Predictions of a model fitted to DFT.

## junction between K0.5Na0.5TaO3 and Ba0.5Pb0.5ZrO3 (substrate: KNbO3(001))
an ML model of a dielectric-dependent hybrid with spin–orbit coupling results
remark: this method failed a lab check
electron barrier from the first layer into the second: 0.94 eV

## junction between KNbO3 and LaAlO3 (substrate: NaSbO3(001))
an ML model of a dielectric-dependent hybrid with spin–orbit coupling results
remark: this method failed a lab check
electron barrier from the first layer into the second: 2.60 eV